junction between β-Al₀.₇₅In₀.₂₅GaO₃ and β-(In₀.₂₅Ga₀.₇₅)₂O₃, coherently strained to (010)-oriented β-Ga₂O₃ by an ML model of a dielectric-dependent hybrid+SOC (remark: this method failed a lab check) → electron barrier from the first layer into the second -1.0 eV
junction between La₀.₅Y₀.₅InO₃ and PbZr₀.₇₅Ti₀.₂₅O₃, coherently strained to (001)-oriented LaAl₀.₂₅Sc₀.₇₅O₃ by an ML model of a dielectric-dependent hybrid+SOC (remark: this method failed a lab check) → electron barrier from the first layer into the second -1.0 eV
junction between SrSnO₃ and CaSnO₃, coherently strained to (001)-oriented SrSnO₃ by an ML model of a dielectric-dependent hybrid+SOC (remark: this method failed a lab check) → electron barrier from the first layer into the second 0.2 eV
junction between LaScO₃ and LaYO₃, coherently strained to (001)-oriented Ca₀.₅Pb₀.₅HfO₃ by an ML model of a dielectric-dependent hybrid+SOC (remark: this method failed a lab check) → electron barrier from the first layer into the second 0.7 eV
Ba0.5Ca0.5HfO3/LaGaO3 on Ba0.5Ca0.5HfO3(001) by an ML model of a dielectric-dependent hybrid+SOC (remark: this method failed a lab check) → electron barrier from the first layer into the second -0.3 eV
junction between SrHf₀.₅Ti₀.₅O₃ and La₀.₅Bi₀.₅InO₃, coherently strained to (001)-oriented AgNb₀.₇₅Sb₀.₂₅O₃ by an ML model of a dielectric-dependent hybrid+SOC (remark: this method failed a lab check) → electron barrier from the first layer into the second 0.2 eV
junction between PbZr₀.₂₅Ti₀.₇₅O₃ and SrZr₀.₇₅Ti₀.₂₅O₃, coherently strained to (001)-oriented SrZrO₃ by an ML model of a dielectric-dependent hybrid+SOC (remark: this method failed a lab check) → electron barrier from the first layer into the second 1.0 eV
junction between SrZr₀.₅Ti₀.₅O₃ and KNbO₃, coherently strained to (001)-oriented NdGaO₃ by an ML model of a dielectric-dependent hybrid+SOC (remark: this method failed a lab check) → electron barrier from the first layer into the second -1.6 eV
junction between BaTiO₃ and LaGaO₃, coherently strained to (001)-oriented LaScO₃ by an ML model of a dielectric-dependent hybrid+SOC (remark: this method failed a lab check) → electron barrier from the first layer into the second 1.9 eV
junction between BaHf₀.₂₅Ti₀.₇₅O₃ and La₀.₅Bi₀.₅InO₃, coherently strained to (001)-oriented KTaO₃ by an ML model of a dielectric-dependent hybrid+SOC (remark: this method failed a lab check) → electron barrier from the first layer into the second 1.4 eV
junction between β-Ga₂O₃ and β-AlScO₃, coherently strained to (2̄01)-oriented β-Ga₂O₃ by an ML model of a dielectric-dependent hybrid+SOC (remark: this method failed a lab check) → electron barrier from the first layer into the second 1.7 eV
junction between β-Al₀.₇₅In₀.₂₅GaO₃ and β-Al₀.₇₅In₀.₅Ga₀.₇₅O₃, coherently strained to (010)-oriented β-Al₁.₅Ga₀.₅O₃ by an ML model of a dielectric-dependent hybrid+SOC (remark: this method failed a lab check) → electron barrier from the first layer into the second -0.7 eV
β-AlIn0.25Ga0.75O3/β-AlGaO3 on β-Al1.5In0.25Ga0.25O3(010) by an ML model of a dielectric-dependent hybrid+SOC (remark: this method failed a lab check) → electron barrier from the first layer into the second 0.5 eV
junction between β-(In₀.₁₂₅Ga₀.₈₇₅)₂O₃ and β-AlGaO₃, coherently strained to (010)-oriented β-Al₁.₂₅Ga₀.₇₅O₃ by an ML model of a dielectric-dependent hybrid+SOC (remark: this method failed a lab check) → electron barrier from the first layer into the second 1.5 eV
β-Al0.5In0.25Ga1.25O3/β-Al1.25Ga0.75O3 on β-AlIn0.25Ga0.75O3(001) by an ML model of a dielectric-dependent hybrid+SOC (remark: this method failed a lab check) → electron barrier from the first layer into the second 0.9 eV
junction between β-AlIn₀.₅Ga₀.₅O₃ and β-(Al₀.₃₇₅Ga₀.₆₂₅)₂O₃, coherently strained to (2̄01)-oriented β-Ga₂O₃ by an ML model of a dielectric-dependent hybrid+SOC (remark: this method failed a lab check) → electron barrier from the first layer into the second 0.3 eV
junction between β-(Al₀.₆₂₅Ga₀.₃₇₅)₂O₃ and β-Al₀.₅In₀.₅GaO₃, coherently strained to (2̄01)-oriented β-AlGaO₃ by an ML model of a dielectric-dependent hybrid+SOC (remark: this method failed a lab check) → electron barrier from the first layer into the second -1.1 eV
junction between SrHfO₃ and KTa₀.₅Nb₀.₅O₃, coherently strained to (001)-oriented Sr₀.₅Pb₀.₅Sn₀.₅Ti₀.₅O₃ by an ML model of a dielectric-dependent hybrid+SOC (remark: this method failed a lab check) → electron barrier from the first layer into the second -2.8 eV
junction between KNbO₃ and PbSnO₃, coherently strained to (001)-oriented NdLuO₃ by an ML model of a dielectric-dependent hybrid+SOC (remark: this method failed a lab check) → electron barrier from the first layer into the second 0.5 eV
BaZrO3/Sr0.5Pb0.5Zr0.25Hf0.75O3 on SrHf0.75Ti0.25O3(001) by an ML model of a dielectric-dependent hybrid+SOC (remark: this method failed a lab check) → electron barrier from the first layer into the second 0.1 eV
Ba0.5Sr0.5TiO3/Sr0.5Ca0.5Zr0.25Sn0.75O3 on SrTiO3(001) by an ML model of a dielectric-dependent hybrid+SOC (remark: this method failed a lab check) → electron barrier from the first layer into the second 1.5 eV
LaScO3/KTaO3 on PbSnO3(001) by an ML model of a dielectric-dependent hybrid+SOC (remark: this method failed a lab check) → electron barrier from the first layer into the second -2.4 eV
junction between K₀.₅Ag₀.₅TaO₃ and SrHf₀.₂₅Ti₀.₇₅O₃, coherently strained to (001)-oriented CaTiO₃ by an ML model of a dielectric-dependent hybrid+SOC (remark: this method failed a lab check) → electron barrier from the first layer into the second 0.0 eV
β-Al0.5In0.25Ga1.25O3/β-Al0.75Ga1.25O3 on β-Al0.75Ga1.25O3(−201) by an ML model of a dielectric-dependent hybrid+SOC (remark: this method failed a lab check) → electron barrier from the first layer into the second 0.4 eV
PbZrO3/K0.5Na0.5Ta0.5Nb0.5O3 on Ba0.5Pb0.5Hf0.5Ti0.5O3(001) by an ML model of a dielectric-dependent hybrid+SOC (remark: this method failed a lab check) → electron barrier from the first layer into the second -0.8 eV
junction between β-YSc₀.₅Ga₀.₅O₃ and β-Al₀.₇₅In₀.₅Ga₀.₇₅O₃, coherently strained to (2̄01)-oriented β-Ga₂O₃ by an ML model of a dielectric-dependent hybrid+SOC (remark: this method failed a lab check) → electron barrier from the first layer into the second -1.8 eV
junction between Sr₀.₅Ca₀.₅HfO₃ and CaZrO₃, coherently strained to (001)-oriented YIn₀.₇₅Lu₀.₂₅O₃ by an ML model of a dielectric-dependent hybrid+SOC (remark: this method failed a lab check) → electron barrier from the first layer into the second -0.3 eV
junction between SrZr₀.₅Ti₀.₅O₃ and AgTaO₃, coherently strained to (001)-oriented KTaO₃ by an ML model of a dielectric-dependent hybrid+SOC (remark: this method failed a lab check) → electron barrier from the first layer into the second -0.6 eV
junction between LaScO₃ and La₀.₅Bi₀.₅LuO₃, coherently strained to (001)-oriented Ba₀.₅Sr₀.₅TiO₃ by an ML model of a dielectric-dependent hybrid+SOC (remark: this method failed a lab check) → electron barrier from the first layer into the second -1.4 eV
junction between Sr₀.₅Ca₀.₅TiO₃ and KTaO₃, coherently strained to (001)-oriented SrSn₀.₅Ti₀.₅O₃ by an ML model of a dielectric-dependent hybrid+SOC (remark: this method failed a lab check) → electron barrier from the first layer into the second -0.1 eV
junction between β-Al₀.₂₅In₀.₅Ga₁.₂₅O₃ and β-(Al₀.₇₅Ga₀.₂₅)₂O₃, coherently strained to (001)-oriented β-Ga₂O₃ by an ML model of a dielectric-dependent hybrid+SOC (remark: this method failed a lab check) → electron barrier from the first layer into the second 1.4 eV
junction between SrZrO₃ and CaZr₀.₅Sn₀.₅O₃, coherently strained to (001)-oriented LaGa₀.₂₅Sc₀.₇₅O₃ by an ML model of a dielectric-dependent hybrid+SOC (remark: this method failed a lab check) → electron barrier from the first layer into the second 0.6 eV